A fitted model's guesses for real and hypothetical materials.

Calculations on 31.6Ta2O5·31.6ZrO2·18.4GeO2·18.4HfO2 glass with ML-r²SCAN+rVV10 (remark: a learned potential made the glass) yield an energy of formation ΔE_f of -3.08 eV/atom. Calculations on Zr on Y's site in Y3ScO6 in R-3 with ML-DD-RSH-CAM (remark: further charges may be stable) yield an E(+/0) - E_VBM of 6.60 eV. Calculations on monoclinic RbLaPdO3 in C2/m with ML-r2SCAN meta-GGA yield a G of 39.0 GPa. Calculations on CaMgSi2O6 in C2/c with ML-r²SCAN+U and HSE06 yield a static k value of 7.9. Calculations on Cmcm CaAg(001) on R-3c Ba3W2O9(01-12) with ML-r²SCAN+rVV10 (remark: this method failed a lab check) yield a work of separation per unit area of 0.85 J/m². Calculations on monoclinic RbGdW2O8 in C2/c with ML-r2SCAN meta-GGA yield a static k value of 13.2. With ML-r2SCAN meta-GGA, we obtain for monoclinic LiAlCu2 in P2_1 a direction-averaged coefficient of linear thermal expansion (CLTE) at room temperature of 18.8 ppm/K. With ML-r2SCAN meta-GGA, we obtain for the trigonal TiSn8W3 (01-11) surface in P3m1 a surface energy of 0.83 J/m².